Predictions of a model fitted to DFT for real and hypothetical materials.

| formula | symmetry | method | electronic contribution to the polarizability [Å³ per formula unit] |
|---|---|---|---|
| RbBiMnI6 | P312 | ML-r2SCAN+U+rVV10 and PBEsol+U | 48.8 |
| SrMn2V3AsO14 | P21 | ML-DFT-HSE06 | 35.2 |
| Ba2TaNb3O12 | Ama2 | ML-DFT-HSE06 | 33.1 |
| Sb2Te2Se | R3m | ML-DFT-HSE06 | 34.2 |
| CaNi2V4S12 | P1 | ML-DFT-HSE06 | 66.5 |
| KHoS2 | R-3m | ML-r2SCAN and r2SCAN+rVV10 | 12.9 |
| BaGeGa2Se6 | P1 | ML-DFT-r2SCAN | 40.4 |
| SrPbZnO4 | P212121 | ML-DFT-r2SCAN | 13.2 |
| Ba2Nb3WO12 | P2/c | ML-r2SCAN+U and HSE06 | 35.2 |
| Pt(BF4)F | P4/n | ML-r2SCAN and HSE06 | 7.1 |
| Bi2NiS4 | R-3m | ML-DFT-HSE06 | 27.6 |
| Ca2ZnS3 | Pnma | ML-DFT-HSE06 | 17.4 |
| K2SnSe2 | P212121 | ML-DFT-HSE06 | 21.9 |
| Ba4OSe2S | Imma | ML-DFT-HSE06 | 32.6 |
| TlMnMo2O8 | Pnma | ML-DFT-HSE06 | 22.8 |
| Cs3RbLiCu3S4 | R3m | ML-r2SCAN and r2SCAN+rVV10 | 38.0 |